Estimated by a model fitted to DFT

{"formula": "Pnnm CuSe2(101) on Pm-3m Ti3AlC(110)", "xc": "ML-predicted r2SCAN+rVV10", "work of separation [J/m²]": 4.41}
{"formula": "Pm-3m CoAl(110) on P213 RuSi(110)", "xc": "ML-predicted r2SCAN+rVV10", "remark": "this method failed a lab check: work of separation", "work of separation [J/m²]": 4.19}
{"formula": "interface between Tl(0001) and rock salt-structured CaO(110)", "xc": "ML-predicted r2SCAN+rVV10", "remark": "this method failed a lab check: a work of adhesion's change between two substrates", "work of separation [J/m²]": 0.9}
{"formula": "cubic CsPbBr3(100) covered by TaRu(110)", "xc": "ML-predicted r2SCAN+rVV10", "remark": "this method failed a lab check: work of separation", "work of separation [J/m²]": 1.53}
{"formula": "NbAs(101) covered by LaTe(100)", "xc": "ML-predicted r2SCAN+rVV10", "work of separation [J/m²]": 1.99}
{"formula": "Ba4Ta2O9(0001) covered by Ca2Pt3O8(0001)", "xc": "ML-predicted r2SCAN+rVV10", "work of separation [J/m²]": 1.29}
{"formula": "GaSb(111)A covered by MgPd(110)", "xc": "ML-predicted r2SCAN+rVV10", "remark": "this method failed a lab check: work of separation", "work of separation [J/m²]": 1.37}
{"formula": "Cmce BaSiN2(010) on Pbcm TlF(100)", "xc": "ML-predicted r2SCAN+rVV10", "work of separation [J/m²]": 0.35}
{"formula": "I41/amd Mo2N(101) on F-43m BN(110)", "xc": "ML-predicted r2SCAN+rVV10", "remark": "this method failed a lab check: work of separation", "work of separation [J/m²]": 2.8}
{"formula": "BaAg2(011) covered by Nb3Si2(100)", "xc": "ML-predicted r2SCAN+rVV10", "work of separation [J/m²]": 1.78}
{"formula": "P4/mmm MnGa(001) on Pm-3m CoAl(110)", "xc": "ML-predicted r2SCAN+rVV10", "work of separation [J/m²]": 4.04}
{"formula": "ilmenite-type CaSnO3(0001) covered by Sc2O2S(0001)", "xc": "ML-predicted r2SCAN+rVV10", "work of separation [J/m²]": 0.49}
{"formula": "Al(100) covered by In(101)", "xc": "ML-predicted r2SCAN+rVV10", "work of separation [J/m²]": 1.29}
{"formula": "InBr(110) covered by ZrSi2(010)", "xc": "ML-predicted r2SCAN+rVV10", "remark": "this method failed a lab check: work of separation", "work of separation [J/m²]": 1.26}
{"formula": "R-3m Sr2NBr(10-14) on R-3m Sr2NI(10-14)", "xc": "ML-predicted r2SCAN+rVV10", "work of separation [J/m²]": 1.05}
{"formula": "Ru2Si(100) covered by NbPd3(101)", "xc": "ML-predicted r2SCAN+rVV10", "work of separation [J/m²]": 5.98}
{"formula": "YNiSb(110) covered by TiH2(112)", "xc": "ML-predicted r2SCAN+rVV10", "remark": "this method failed a lab check: work of separation", "work of separation [J/m²]": 2.24}
{"formula": "TiSi(210) covered by NbTe2(20-1)", "xc": "ML-predicted r2SCAN+rVV10", "work of separation [J/m²]": 0.79}
{"formula": "CaAgP(10-10) covered by Be2C(111)", "xc": "ML-predicted r2SCAN+rVV10", "work of separation [J/m²]": 1.13}
{"formula": "tetragonal GeO2(110) covered by Dy(10-11)", "xc": "ML-predicted r2SCAN+rVV10", "remark": "this method failed a lab check: work of separation", "work of separation [J/m²]": 3.59}
{"formula": "Ba2ZnSb2(110) covered by Ni(100)", "xc": "ML-predicted r2SCAN+rVV10", "remark": "this method failed a lab check: work of separation", "work of separation [J/m²]": 1.35}
{"formula": "Ti2AlN(10-10) covered by Ti2InN(10-10)", "xc": "ML-predicted r2SCAN+rVV10", "work of separation [J/m²]": 4.04}
{"formula": "RbHoO2(0001) covered by NaI(100)", "xc": "ML-predicted r2SCAN+rVV10", "work of separation [J/m²]": 0.17}
{"formula": "Ni3Se2(10-11) covered by CoAl(100)", "xc": "ML-predicted r2SCAN+rVV10", "work of separation [J/m²]": 3.16}
{"formula": "Ho2O2Se(0001) covered by InGaO3(0001)", "xc": "ML-predicted r2SCAN+rVV10", "work of separation [J/m²]": 1.18}
{"formula": "Sr3Sn2O7(100) covered by Sr3P4(100)", "xc": "ML-predicted r2SCAN+rVV10", "work of separation [J/m²]": 0.64}
{"formula": "TbAs(100) covered by LaRh2(100)", "xc": "ML-predicted r2SCAN+rVV10", "work of separation [J/m²]": 2.23}
{"formula": "interface between Ti(0001) and CrB-structured YSi(111)", "xc": "ML-predicted r2SCAN+rVV10", "remark": "this method has passed no lab check, and failed one on pairs that react", "work of separation [J/m²]": 2.86}
{"formula": "P2/c MgWO4(010) on Fm-3m ZrO2(110)", "xc": "ML-predicted r2SCAN+rVV10", "work of separation [J/m²]": 1.28}
{"formula": "Pnma GdGaO3(001) on Fm-3m ScN(100)", "xc": "ML-predicted r2SCAN+rVV10", "work of separation [J/m²]": 1.28}
{"formula": "R-3m Bi4Se3(0001) on Fm-3m CaF2(111)", "xc": "ML-predicted r2SCAN+rVV10", "remark": "this method failed a lab check: work of separation", "work of separation [J/m²]": 0.23}
{"formula": "P6222 NbSi2(0001) on Pnma Sb2Se3(100)", "xc": "ML-predicted r2SCAN+rVV10", "remark": "this method failed a lab check: work of separation", "work of separation [J/m²]": 1.14}